Provenance: each value below was estimated by a machine-learned model emulating the named method, and none was calculated or measured. Some random noise has been added.

Checked the surrogate HSE06 hybrid DFT capture energy (drop in energy on adding one neutral interstitial to the neutral cluster) for one O atom in an interstitial position held at a vacant site bordered by two Al in substitutional positions in diamond-cubic Ge (Fd-3m) and got 3.2 eV.
For one Cr atom in an interstitial position bound to a complex of one vacancy and two Al on adjoining lattice sites in diamond-cubic germanium (Fd-3m, No. 227) (remark: all defects neutral), we find the surrogate HSE06 hybrid DFT incremental interstitial binding energy to be 2.48 eV.
With exchange and correlation described by surrogate HSE06 hybrid DFT, the E$_{bind}$ for neutral defects (positive if bound) for the Hf$_\text{Ge}$–Ru$_\text{Ge}$ center in Ge is 1.31 eV.
If surrogate HSE06 hybrid DFT is used for Cr on Ge's site next to Se on Si's site in zinc-blende SiGe (F-43m, an ordered alloy), the resulting pairing energy (positive = bound) for neutral pair from neutral constituents is 2.1 eV.
